Crystal	Method	Remark	Result
Mg0.125Cd0.875S/GaSb0.75As0.25 on InAs(001)	ML-HSE06 with spin–orbit coupling	this method failed a lab check	valence band step from GaAs0.25Sb0.75 to Cd0.875Mg0.125S -1.82 eV
tetragonal Cu2ZnGeS4 (001)/orthorhombic Ag3PS4 (100) junction	ML-r2SCAN+rVV10 with HSE06 band edges	-	valence band step from Ag3PS4 to Cu2ZnGeS4 0.72 eV